Surrogate-model predictions

We ran surrogate hybrid DFT (HSE06) on Ca replacing Ga next to N replacing As in zinc blende GaAs in No. 216 and found that its binding energy of the complex for E_F at the CBM (positive = bound) is 0.89 eV. When Si replacing In next to Sn replacing In in ZnGaInO4 in No. 10 (ordered alloy phase) is calculated with ML-hybrid DFT (HSE06), the binding energy of the complex for E_F at midgap (positive = bound) is -0.28 eV. We ran surrogate hybrid DFT (HSE06) on N on O's site next to interstitial Be in monoclinic HfO2 in P21/c and found that its binding energy of the complex for (N_O-Be_i)^+6 from N_O^+4 + Be_i^+2 (positive = bound) is -1.34 eV. We ran ML-estimated hybrid DFT (HSE06) on a N vacancy defect next to an interstitial Li atom in wurtzite GaN in No. 186 and found that its binding energy of the complex for E_F at midgap (positive = bound) is -0.19 eV. When W on Zr's site next to interstitial K in monoclinic ZrO2 in P21/c is calculated with estimated hybrid DFT (HSE06), the binding energy of the complex for (W_Zr-K_i)^-1 from W_Zr^-1 + K_i^0 (positive = bound) is 0.65 eV. We ran ML-estimated hybrid DFT (HSE06) on Mg replacing Al next to Sc replacing Al in 2H-AlN and found that its binding energy of the complex for E_F at the CBM (positive = bound) is 0 eV. We ran estimated hybrid DFT (HSE06) on an interstitial Fe atom next to a native Si interstitial in diamond cubic Si and found that its binding energy of the complex for (Fe_i-Si_i)^+2 from Fe_i^+1 + Si_i^+1 (positive = bound) is 0.79 eV. When Mo replacing B next to an interstitial H atom in hexagonal BN is calculated with ML-hybrid DFT (HSE06), the binding energy of the complex for neutral pair from neutral constituents (positive = bound) is 3.78 eV. We ran ML-estimated hybrid DFT (HSE06) on As replacing Si next to N replacing O in zircon (ZrSiO4) and found that its binding energy of the complex for (As_Si-N_O)^-2 from As_Si^-1 + N_O^-1 (positive = bound) is -0.1 eV. When Bi replacing Si next to Sc replacing Si in 4H-SiC is calculated with ML-estimated hybrid DFT (HSE06), the binding energy of the complex for (Bi_Si-Sc_Si)^-2 from Bi_Si^-1 + Sc_Si^-1 (positive = bound) is -0.28 eV. We ran ML-estimated hybrid DFT (HSE06) on Na replacing Zr next to Sr replacing Hf in ZrHfO4 in No. 7 (ordered alloy phase) and found that its binding energy of the complex for (Na_Zr-Sr_Hf)^-5 from Na_Zr^-3 + Sr_Hf^-2 (positive = bound) is -0.74 eV. We ran estimated hybrid DFT (HSE06) on Nb replacing Ga next to Se replacing Sb in GaSb-I and found that its binding energy of the complex for (Nb_Ga-Se_Sb)^+1 from Nb_Ga^0 + Se_Sb^+1 (positive = bound) is 0.26 eV. When B replacing Si next to an interstitial Be atom in beta-Si3N4 is calculated with ML-hybrid DFT (HSE06), the binding energy of the complex for (B_Si-Be_i)^-1 from B_Si^-1 + Be_i^0 (positive = bound) is 0.65 eV. When Ba replacing Sc next to Ga replacing O in cubic Sc2O3 in No. 206 is calculated with ML-hybrid DFT (HSE06), the binding energy of the complex for (Ba_Sc-Ga_O)^-3 from Ba_Sc^-1 + Ga_O^-2 (positive = bound) is -0.11 eV. When W replacing Al next to an interstitial C atom in corundum (Al2O3) is calculated with ML-predicted hybrid DFT (HSE06), the binding energy of the complex for (W_Al-C_i)^+1 from W_Al^+1 + C_i^0 (positive = bound) is 1.62 eV. We ran ML-hybrid DFT (HSE06) on Mg replacing B next to an interstitial vanadium atom in cubic BAs in No. 216 and found that its binding energy of the complex for neutral pair from neutral constituents (positive = bound) is 2.26 eV. When Sn on Ga's site next to interstitial Mn in beta-Ga2O3 in C2/m is calculated with estimated hybrid DFT (HSE06), the binding energy of the complex for E_F at midgap (positive = bound) is -0.94 eV. We ran estimated hybrid DFT (HSE06) on S on O's site next to Ti on In's site in bixbyite In2O3 in Ia-3 and found that its binding energy of the complex for neutral pair from neutral constituents (positive = bound) is 0.05 eV. We ran ML-hybrid DFT (HSE06) on Cl on Te's site next to Y on Cd's site in zinc-blende CdTe in F-43m and found that its binding energy of the complex for (Cl_Te-Y_Cd)^+2 from Cl_Te^+1 + Y_Cd^+1 (positive = bound) is -0.14 eV. We ran ML-predicted hybrid DFT (HSE06) on Be replacing In next to Mg replacing Ga in CuAu-I ordered GaInAs2 in No. 115 (ordered alloy phase) and found that its binding energy of the complex for (Be_In-Mg_Ga)^0 from Be_In^-1 + Mg_Ga^-1 + 2 h⁺ (positive = bound) is 0.1 eV. When B on Ca's site next to Li on Ca's site in CaF2 in Fm-3m is calculated with estimated hybrid DFT (HSE06), the binding energy of the complex for (B_Ca-Li_Ca)^-2 from B_Ca^-1 + Li_Ca^-1 (positive = bound) is 0.05 eV. When Sb replacing Mo next to an interstitial Cr atom in molybdenite (MoS2) in No. 194 is calculated with surrogate hybrid DFT (HSE06), the binding energy of the complex for (Sb_Mo-Cr_i)^0 from Sb_Mo^-1 + Cr_i^+1 (positive = bound) is 0.53 eV. When Br replacing S next to an interstitial F atom in sphalerite (ZnS) is calculated with ML-predicted hybrid DFT (HSE06), the binding energy of the complex for (Br_S-F_i)^0 from Br_S^+1 + F_i^-1 (positive = bound) is 0.75 eV. We ran ML-hybrid DFT (HSE06) on Hf on In's site next to Zn on In's site in zinc-blende InP in F-43m and found that its binding energy of the complex for (Hf_In-Zn_In)^0 from Hf_In^+1 + Zn_In^-1 (positive = bound) is 0.3 eV.